Estimates for ideal, clean interfaces

According to estimated r2SCAN+rVV10, Pm-3m TbMg(110) on top of I-42m NiSi3P4(102) (remark: this method failed a lab check: work of separation) has a work of interfacial separation of 2.48 J/m².
According to estimated r2SCAN+rVV10, P63/mmc Hf3Al3C5(0001) on R-3 MgPSe3(0001) (remark: this method failed a lab check: work of separation) has a work of interfacial separation of 1.89 J/m².
At the estimated r2SCAN+rVV10 level, Pm-3n Nb3Pt(110) on C2/m Hf2Te(100) shows a work of interfacial separation of 2.92 J/m².
At the estimated r2SCAN+rVV10 level, P-3m1 platinum ditelluride (0001) on top of Fm-3m germanium telluride (100) (remark: this method failed a lab check: work of separation) shows a work of interfacial separation of 0.38 J/m².
At the estimated r2SCAN+rVV10 level, R-3m diyttrium carbide (0001) on top of P-3m1 SrMg2Bi2(0001) (remark: this method failed a lab check: work of separation) shows a work of interfacial separation of 1.32 J/m².
At the estimated r2SCAN+rVV10 level, P-3m1 lanthanum oxyselenide (0001) on top of P63/mmc scandium oxysulfide (0001) shows a work of interfacial separation of 0.95 J/m².
At the estimated r2SCAN+rVV10 level, R-3m Sb(0001) on I4/mcm Ir3Si(110) shows a work of interfacial separation of 2.8 J/m².
At the estimated r2SCAN+rVV10 level, P63/mmc dihafnium sulfide (0001) on top of Im-3m lithium(100) shows a work of interfacial separation of 2.3 J/m².
At the estimated r2SCAN+rVV10 level, molybdenum trioxide (100) (molybdite structure) covered by tungsten(110) (remark: this method failed a lab check: a work of adhesion's change between two substrates) shows a work of separation (WoS) of 2.04 J/m².
According to estimated r2SCAN+rVV10, Fm-3m platinum(111) on top of P6222 tantalum digermanide (0001) has a work of interfacial separation of 4.65 J/m².
At the estimated r2SCAN+rVV10 level, P63/mmc Mo2GaC(10-10) on top of F-43m cadmium telluride (110) (remark: this method failed a lab check: work of separation) shows a work of interfacial separation of 0.72 J/m².
According to estimated r2SCAN+rVV10, P63/mmc copper aluminum oxide (11-20) on top of P63/mmc potassium phosphide (0001) has a work of interfacial separation of 0.57 J/m².